Estimates for ideal, clean interfaces

| crystal | functional | work of separation [J m-2] |
|---|---|---|
| FeRh (100)/Pt3Ge (211) stack | ML-estimated r2SCAN+rVV10 | 4.21 |
| Re (0001)/CoSi (111) stack | ML-estimated r2SCAN+rVV10 | 4.5 |
| K3Bi (10-10)/hexagonal MoS2 (0001) stack | ML-estimated r2SCAN+rVV10 | 0.35 |
| P42/mnm MgH2(100) on P3121 Te(10-10) | ML-estimated r2SCAN+rVV10 | 0.28 |